crystal; symmetry; method; square root of the mean-square Fermi velocity [×10⁵ m/s]
TiMoP₂; P3̄m1; ML-DFT (r2SCAN); 3.87
Ta2W3Ru; Cmmm; ML-DFT (r2SCAN); 6.04
Ti₆Co₅Ga; Immm; ML-DFT (r2SCAN); 2.61
La₅Y₃In₄Pd₂₂; Pmmn; ML-DFT (r2SCAN); 4.14
Mg8AlRh12Au3; P-3m1; ML-DFT (r2SCAN); 4.65
PtAu2Zn; P4/mmm; ML-DFT (r2SCAN); 9.0
Y3Zn3Si2; Cmcm; ML-DFT (r2SCAN); 3.37
Ca₂ZrAl₆Ni₁₀Ag₅; Cmmm; ML-DFT (r2SCAN); 4.01
Pd₇BiMg₂; I4/mmm; ML-DFT (r2SCAN); 5.69
Ni₁₃Al₂; P1̄; ML-DFT (r2SCAN); 2.82
Zr₃HfSb₅; C2; ML-r²SCAN+rVV10; 4.99
V₂AuIn; I4/mmm; ML-DFT (r2SCAN); 4.25
Y3Ta3TeN3; P21; ML-DFT (r2SCAN); 3.15
ZnIr₂SiAs; I4mm; ML-DFT (r2SCAN); 5.91
Ba₈Ge₂P; C2/m; ML-DFT (r2SCAN); 2.39
Pr₂SnHf; P4mm; ML-DFT (r2SCAN); 3.54
YNiPd; Imma; ML-DFT (r2SCAN); 3.89
V4GeC; P4/mcc; ML-DFT (r2SCAN); 2.23
Sc₁₂IrIn₃; P4/mmm; ML-DFT (r2SCAN); 1.97
BaPdAuIn₂; P4/nmm; ML-DFT (r2SCAN); 5.80
Y₁₂Ga₁₁NiSn₃Pd₁₂; P4̄m2; ML-DFT (r2SCAN); 4.29
ZrYPd₂As₂; P3̄m1; ML-DFT (r2SCAN); 3.99
Sr₂Ru₂GeAs; Immm; ML-DFT (r2SCAN); 4.62
Zn3Ag7Pd8Rh; Cmmm; ML-DFT (r2SCAN); 5.84